compound; method; remark; electron barrier height [eV]
Ir(111)/1L-MoSSe (Se side down) junction; ML-r2SCAN+rVV10 with HSE06 band edges; this method failed a lab check; 1.02
Cu(110)/1L-PdSe2 junction; ML-r2SCAN+rVV10 with HSE06 band edges; this method failed a lab check; 0.87